Surrogate-model predictions

compound; space group; case; method; remark; result
SiC; P63mc; vacancy-mediated Co diffusion, 4H, on C's site, paired with a vacancy of C, charge -2; ML-estimated r2SCAN; -; energy barrier for diffusion (excluding formation) 3.64 eV
monoclinic ZrO2; -; 1NN complex of Sr at a site normally held by Zr with Cd substituting for Zr; estimated HSE06; -; energy gain upon Cd_Zr(-2) + Sr_Zr(0) → Cd_Zr–Sr_Zr(-2) 1.14 eV
low quartz (SiO2); -; C-on-O substitution immediately neighbouring a single Lu atom replacing Si; ML-HSE06; -; charge-conserving binding energy for C_O(-1) + Lu_Si(-1) → C_O–Lu_Si(-2) -0.77 eV
wurtzite AlN; -; nearest-neighbor pair of a Ti_Al substitution and phosphorus at a nitrogen site; surrogate HSE06; shallow levels aren't counted; +3/+2 level, VBM-referenced 0.07 eV